Q: What does ML-r2SCAN+rVV10 give for Li2In2GeSe6 (Cc)?
A: The incompressibility K is 28 GPa.